GePt3 features an ML-estimated linear thermal expansion coefficient of 6.9 ppm/K.